## Fe3BiB12Ir12 (Cmmm)
ML-r²SCAN results
formation enthalpy: -0.20 eV/atom

## Y2MgO4 (P1)
ML-r²SCAN results
formation enthalpy: -3.52 eV/atom

## K3LaSb2 (Ibam)
ML-r²SCAN+rVV10 results
formation enthalpy: -0.82 eV/atom

## Sc4Ga2AsN7 (P-1)
ML-r²SCAN results
formation enthalpy: -1.22 eV/atom